{"compound": "NaBe2BS4", "space_group": "Pmn21", "system": "S on B's site, in the growth that favours it most", "method": "ML-r²SCAN with HSE06 band edges", "remark": "further charges may be stable", "midgap formation energy [eV]": 2.6}
{"compound": "BaSiN2", "space_group": "Cmce", "system": "P substituting for Si, at the defect's most favorable μ limit", "method": "ML-r²SCAN with HSE06 band edges", "remark": "further charges may be stable", "midgap formation energy [eV]": 0.4}
{"compound": "RbCaPbF7", "space_group": "Cmcm", "system": "antisite Rb on the Pb sublattice, at the defect's most favorable μ limit", "method": "ML-r²SCAN with HSE06 band edges", "remark": "further charges may be stable", "midgap formation energy [eV]": 4.4}
{"compound": "Ge2B4Se13", "space_group": "P21/c", "system": "N substituting for Se, at the defect's most favorable μ limit", "method": "ML-r²SCAN with HSE06 band edges", "remark": "further charges may be stable", "midgap formation energy [eV]": 2.5}
{"compound": "ErZn3Cd3B3O10F4", "space_group": "P-1", "system": "B-site vacancy, at the defect's most favorable μ limit", "method": "ML-r²SCAN with HSE06 band edges", "remark": "further charges may be stable", "midgap formation energy [eV]": 5.1}
{"compound": "CdSnP2", "space_group": "I-42d", "system": "antisite P on the Sn sublattice, at the defect's most favorable μ limit", "method": "ML-r²SCAN with HSE06 band edges", "remark": "further charges may be stable", "midgap formation energy [eV]": 0.9}
{"compound": "RhSbP", "space_group": "P21/c", "system": "N on P's site, in the growth that favours it most", "method": "ML-r²SCAN with HSE06 band edges", "remark": "further charges may be stable", "midgap formation energy [eV]": 3.2}
{"compound": "ScN", "space_group": "Fm-3m", "system": "K interstitial defect, at the defect's most favorable μ limit", "method": "ML-r²SCAN with HSE06 band edges", "remark": "further charges may be stable", "midgap formation energy [eV]": 8.2}
{"compound": "Na3P7", "space_group": "P212121", "system": "Sn substituting for P, at the defect's most favorable μ limit", "method": "ML-r²SCAN with HSE06 band edges", "remark": "further charges may be stable", "midgap formation energy [eV]": 0.9}
{"compound": "DyZnAsO", "space_group": "P4/nmm", "system": "H interstitial defect", "method": "an ML model of the study of a defect (r²SCAN, against HSE06's band edges)", "remark": "further charges may be stable", "defect formation energy for a midgap Fermi level, minimized over the allowed atomic chemical potentials [eV]": 1.7}
{"compound": "AuAsS4", "space_group": "P-1", "system": "Ho on Au's site, in the growth that favours it most", "method": "ML-r²SCAN+rVV10 with HSE06 band edges", "remark": "further charges may be stable", "midgap formation energy [eV]": 1.4}
{"compound": "Ta2Ti3Ge4O18", "space_group": "C2/c", "system": "H interstitial defect", "method": "an ML model of the study of a defect (r²SCAN, against HSE06's band edges)", "remark": "further charges may be stable", "defect formation energy for a midgap Fermi level, minimized over the allowed atomic chemical potentials [eV]": 0.7}